Crystal	Symmetry	System	Method	Result
Ra2Ce3S8	C2/m	-	ML-r2SCAN+rVV10 shifted to the HSE06 gap	RI (long-wavelength limit) 2.4
As2S3	P-1	-	ML-r2SCAN meta-GGA	vibrational free energy at 200 K 13 meV per atom
C9H11O3N	P1	-	ML-r2SCAN+rVV10 shifted to the HSE06 gap	birefringence Δn at 589 nm 0.25
Ca3P2	I-42d	-	ML-r2SCAN+rVV10	effective mass of electrons in the (001) plane 1.2 m0
CeAg2O3	C2/m	evaluated at temperature T = 300 K	ML-r2SCAN meta-GGA	lattice thermal conductivity κ_L 1.6 W/(m K)
YIrGa5	P4/mmm	-	ML-r2SCAN meta-GGA	plasmonic figure of merit −ε′/ε″ at 633 nm 0.1
In2TeO5	P-1	-	ML-r2SCAN+rVV10	predicted direct band gap 2.7 eV
Cr2Cu4RhS2	Cmc21	-	ML-r2SCAN+rVV10	DFT+SOC formation energy -0.2 eV atom⁻¹